Output of a DFT surrogate

When the (110) surface of TaOsB [Pmma] is calculated with ML-r2SCAN+rVV10, the γ_surf is 3.61 J/m2. When amorphous C85Ba8Ga7 oxynitride with 50% N is calculated with ML-r2SCAN+rVV10 (remark: a learned potential made the glass), the ρ is 3.68 g/cc.